crystal, symmetry, system, functional, remark, result
indium oxide (110) on Rb2PtS2(001), -, -, ML-r2SCAN+rVV10, this method failed a lab check, work of separation per unit area 0.89 J/m2
Zr2GeN4(111), Fd-3m, -, ML-DFT-r2SCAN, -, surface energy per unit area 1.64 J/m2
Ta8Mn3W2(010), P-1, -, ML-DFT-r2SCAN, -, surface energy per unit area 2.85 J/m2
HgY2Te4, I-4, -, ML-r2SCAN+rVV10, -, formation energy -1.14 eV/atom
gold(110)–tin disulfide monolayer interface, -, -, ML-r2SCAN+rVV10 with HSE06 band edges, this method failed a lab check, Schottky barrier Φn 0.16 eV
Ga0.5625In0.4375As–In0.375Al0.5625Ga0.0625As0.75P0.25 heterointerface on GaAs(001), -, -, ML-HSE06+SOC, this method failed a lab check, VBO (In0.4375Ga0.5625As − In0.375Al0.5625Ga0.0625As0.75P0.25) 0.45 eV
BaMgBiF, P4/nmm, La on Ba's site, "an ML model of the study of a defect (r2SCAN+rVV10, against HSE06's band edges)", further charges may be stable, "defect formation energy (DFE) with EF at the center of the band gap, under defect-favoring growth conditions 0.09 eV"
Hf5Sn3/SiGe(001) metal-semiconductor junction, -, -, ML-r2SCAN with HSE06 band edges, this method failed a lab check, Schottky barrier Φn 0.57 eV